Estimated by a model fitted to DFT

{"formula": "orthorhombic MoP2(111) on tetragonal TiAl3(001)", "xc": "ML-estimated r2SCAN+rVV10", "work of separation [J/m²]": 3.34}
{"formula": "Pnnm FeSe2(001) on Fm-3m Li2O(111)", "xc": "ML-estimated r2SCAN+rVV10", "work of separation [J/m²]": 0.4}
{"formula": "hexagonal Mg(10-10) on cubic Nb3Te(100)", "xc": "ML-estimated r2SCAN+rVV10", "work of separation [J/m²]": 2.27}
{"formula": "P6/mmm NbB2(10-11) on P63/mmc WSe2(0001)", "xc": "ML-estimated r2SCAN+rVV10", "remark": "this method failed a lab check: work of separation", "work of separation [J/m²]": 0.6}
{"formula": "hexagonal VB2(10-11) on orthorhombic BiTi8O7(010)", "xc": "ML-estimated r2SCAN+rVV10", "work of separation [J/m²]": 2.51}
{"formula": "orthorhombic Cu2GeTe3(010) on hexagonal SrAs(10-10)", "xc": "ML-estimated r2SCAN+rVV10", "remark": "this method failed a lab check: work of separation", "work of separation [J/m²]": 0.89}
{"formula": "cubic Nb(110) on monoclinic Nb6C5(110)", "xc": "ML-estimated r2SCAN+rVV10", "work of separation [J/m²]": 4.79}
{"formula": "C2/m TiO(201) on P6/mmm LaCu2(10-11)", "xc": "ML-estimated r2SCAN+rVV10", "work of separation [J/m²]": 2.04}
{"formula": "monoclinic ZnV2O6(001) on tetragonal SrBr2(100)", "xc": "ML-estimated r2SCAN+rVV10", "work of separation [J/m²]": 0.97}
{"formula": "cubic Nb3Al2C(100) on tetragonal MoSi2(001)", "xc": "ML-estimated r2SCAN+rVV10", "work of separation [J/m²]": 3.62}
{"formula": "hexagonal Mg(10-10) on cubic TbHg(110)", "xc": "ML-estimated r2SCAN+rVV10", "work of separation [J/m²]": 1.66}
{"formula": "P-3m1 Ag2BaS2(0001) on P-3m1 Sm2O2S(0001)", "xc": "ML-estimated r2SCAN+rVV10", "work of separation [J/m²]": 0.62}
{"formula": "hexagonal Ti(0001) on cubic CdTe(110)", "xc": "ML-estimated r2SCAN+rVV10", "remark": "this method failed a lab check: work of separation", "work of separation [J/m²]": 2}
{"formula": "P-31m Ta2N(10-10) on Fm-3m YH2(110)", "xc": "ML-estimated r2SCAN+rVV10", "work of separation [J/m²]": 2.62}
{"formula": "orthorhombic Zr3AlN(021) on hexagonal NiSb(0001)", "xc": "ML-estimated r2SCAN+rVV10", "work of separation [J/m²]": 4}
{"formula": "Be(0001) on top of TiAl-terminated Ti3AlC(001) (antiperovskite structure)", "xc": "ML-estimated r2SCAN+rVV10", "remark": "this method has passed no lab check, and failed one on pairs that react", "work of separation [J/m²]": 2.84}
{"formula": "cubic TiIr3(110) on rhombohedral LaAlO3(10-14)", "xc": "ML-estimated r2SCAN+rVV10", "remark": "this method failed a lab check: work of separation", "work of separation [J/m²]": 2.17}
{"formula": "cubic Cu(111) on orthorhombic Bi2TeO6(010)", "xc": "ML-estimated r2SCAN+rVV10", "remark": "this method failed a lab check: work of separation", "work of separation [J/m²]": 1.64}
{"formula": "cubic CdTe(110) on cubic La2Zr2O7(110)", "xc": "ML-estimated r2SCAN+rVV10", "work of separation [J/m²]": 0.38}
{"formula": "Pm-3m HoRh(110) on R-3m Bi2Te2Se(0001)", "xc": "ML-estimated r2SCAN+rVV10", "remark": "this method failed a lab check: work of separation", "work of separation [J/m²]": 1.52}
{"formula": "cubic Li(111) on cubic SrMg(111)", "xc": "ML-estimated r2SCAN+rVV10", "work of separation [J/m²]": 1.1}
{"formula": "orthorhombic Ti6Ge5(010) on tetragonal Ag2ZnSnS4(001)", "xc": "ML-estimated r2SCAN+rVV10", "remark": "this method failed a lab check: work of separation", "work of separation [J/m²]": 1.43}
{"formula": "cubic Ti3InN(100) on cubic Si(110)", "xc": "ML-estimated r2SCAN+rVV10", "remark": "this method failed a lab check: work of separation", "work of separation [J/m²]": 2.81}
{"formula": "Be(0001) on Ta2C(01−12) (anti-CdI2 structure)", "xc": "ML-estimated r2SCAN+rVV10", "remark": "this method has passed no lab check, and failed one on pairs that react", "work of separation [J/m²]": 3.46}